Machine-learning estimates, not calculations

ML-estimated HSE06 gives a complex of Y occupying one Ge site and S at a site normally held by O at nearest-neighbour separation in argutite (GeO2) a binding energy (positive if they attract) (Fermi level at the valence band's top) of 3.11 eV.